Estimates for ideal, clean interfaces

GeO$_{2}$(10$\bar{1}$1) [P3$_{1}$21] on a GeSe(100) [Pnma] substrate | estimated r2SCAN+rVV10 | work of separation: 1 J/m2
W(100) [Pm$\bar{3}$n] on a Ba$_{2}$MgWO$_{6}$(100) [Fm$\bar{3}$m] substrate | estimated r2SCAN+rVV10 (remark: this method failed a lab check: work of separation) | work of separation: 2.37 J/m2
Ga(001) [Cmce] on a TmAu(111) [Pm$\bar{3}$m] substrate | estimated r2SCAN+rVV10 | work of separation: 2.38 J/m2
Im-3m K(110) on Pnnm Zr2Se(010) | estimated r2SCAN+rVV10 | work of separation: 0.84 J/m2
P-62m TaN(10-10) on I-42d AgAlSe2(103) | estimated r2SCAN+rVV10 (remark: this method failed a lab check: work of separation) | work of separation: 2.2 J/m2
SrPd$_{5}$(0001) [P6/mmm] on a NaCl(100) [Fm$\bar{3}$m] substrate | estimated r2SCAN+rVV10 (remark: this method failed a lab check: work of separation) | work of separation: 0.62 J/m2
InP(111)B [F$\bar{4}$3m] on a MgO$_{2}$H$_{2}$(0001) [P$\bar{3}$m1] substrate | estimated r2SCAN+rVV10 | work of separation: 0.61 J/m2
SrRuO$_{3}$(010) [Pnma] on a Cs$_{2}$TeBr$_{6}$(100) [Fm$\bar{3}$m] substrate | estimated r2SCAN+rVV10 (remark: this method failed a lab check: work of separation) | work of separation: 0.36 J/m2
Im-3m V(100) on R-3m KLuS2(10-14) | estimated r2SCAN+rVV10 (remark: this method failed a lab check: work of separation) | work of separation: 1.05 J/m2
NiAl(110) [Pm$\bar{3}$m] on a LaSeF(10$\bar{1}$0) [P6$_{3}$/mmc] substrate | estimated r2SCAN+rVV10 (remark: this method failed a lab check: work of separation) | work of separation: 0.49 J/m2
PdCu$_{3}$(110) [Pm$\bar{3}$m] on a CaPtO$_{3}$(110) [Cmcm] substrate | estimated r2SCAN+rVV10 (remark: this method failed a lab check: work of separation) | work of separation: 2.85 J/m2
Pd(100) [Fm$\bar{3}$m] on a Pt(111) [Fm$\bar{3}$m] substrate | estimated r2SCAN+rVV10 | work of separation: 3.7 J/m2
CdZnTe$_{2}$(001) [P$\bar{4}$m2] [zincblende (100)] on a SnS$_{2}$(0001) [P$\bar{3}$m1] substrate | estimated r2SCAN+rVV10 | work of separation: 0.23 J/m2
Ta$_{2}$AlC(0001) [P6$_{3}$/mmc] on an IrO$_{2}$(101) [P4$_{2}$/mnm] substrate | estimated r2SCAN+rVV10 | work of separation: 5.83 J/m2
PdCoO$_{2}$(0001) [R$\bar{3}$m] on a BiF$_{3}$(101) [Pnma] substrate | estimated r2SCAN+rVV10 (remark: this method failed a lab check: work of separation) | work of separation: 1.34 J/m2
PbTe(100) [Fm$\bar{3}$m] on a MgTe$_{2}$(100) [Pa$\bar{3}$] substrate | estimated r2SCAN+rVV10 | work of separation: 0.34 J/m2
Pm-3m TmTl(111) on Immm CsS(010) | estimated r2SCAN+rVV10 (remark: this method failed a lab check: work of separation) | work of separation: 1.58 J/m2
I4/mcm Co2B(101) on Fm-3m Ca(111) | estimated r2SCAN+rVV10 | work of separation: 2.69 J/m2
CdSe(110) [F$\bar{4}$3m] on a K$_{2}$Se(110) [Fm$\bar{3}$m] substrate | estimated r2SCAN+rVV10 | work of separation: 0.57 J/m2
AlTi$_{4}$N$_{3}$(0001) [P6$_{3}$/mmc] on a ZrTe$_{3}$(001) [P2$_{1}$/m] substrate | estimated r2SCAN+rVV10 | work of separation: 2.38 J/m2
Ti$_{3}$Al(10$\bar{1}$0) [P6$_{3}$/mmc] on a NaCl(100) [Fm$\bar{3}$m] substrate | estimated r2SCAN+rVV10 (remark: this method failed a lab check: work of separation) | work of separation: 0.46 J/m2
Ge$_{2}$Sb$_{2}$Te$_{5}$(0001) [P$\bar{3}$m1] on a MgTiO$_{3}$(0001) [R$\bar{3}$] substrate | estimated r2SCAN+rVV10 | work of separation: 0.37 J/m2
Ta$_{2}$Te$_{3}$(20$\bar{1}$) [C2/m] on a VNi$_{3}$(101) [I4/mmm] substrate | estimated r2SCAN+rVV10 | work of separation: 1.83 J/m2
MgB$_{2}$(10$\bar{1}$0) [P6/mmm] on a Sb$_{2}$Te$_{2}$Se(0001) [R$\bar{3}$m] substrate | estimated r2SCAN+rVV10 (remark: this method failed a lab check: work of separation) | work of separation: 0.88 J/m2
Bi$_{2}$Ru$_{2}$O$_{7}$(111) [Fd$\bar{3}$m] on an Os(0001) [P6$_{3}$/mmc] substrate | estimated r2SCAN+rVV10 | work of separation: 2.86 J/m2
ScPt(110) [Pm$\bar{3}$m] on a BaAgSb(10$\bar{1}$0) [P6$_{3}$/mmc] substrate | estimated r2SCAN+rVV10 (remark: this method failed a lab check: work of separation) | work of separation: 1.17 J/m2
I4/mmm NbPd3(112) on Fddd TiSi2(010) | estimated r2SCAN+rVV10 | work of separation: 3.63 J/m2
Th(110) [Fm$\bar{3}$m] on a Sc$_{2}$O$_{3}$(110) [Ia$\bar{3}$] substrate | estimated r2SCAN+rVV10 (remark: this method failed a lab check: work of separation) | work of separation: 2.15 J/m2
Pt(111) [Fm$\bar{3}$m] on a CaSnO$_{3}$(0001) [R$\bar{3}$] substrate | estimated r2SCAN+rVV10 (remark: this method failed a lab check: work of separation) | work of separation: 0.79 J/m2
Pm-3m Sc3InN(100) on I41/amd ScPO4(110) | estimated r2SCAN+rVV10 (remark: this method failed a lab check: work of separation) | work of separation: 1.35 J/m2
V$_{3}$B$_{4}$(001) [Immm] on a Co$_{2}$MnAl(100) [Fm$\bar{3}$m] substrate | estimated r2SCAN+rVV10 | work of separation: 5.2 J/m2
Fm-3m VN(100) on Fm-3m PbTe(100) | estimated r2SCAN+rVV10 (remark: this method failed a lab check: work of separation) | work of separation: 0.64 J/m2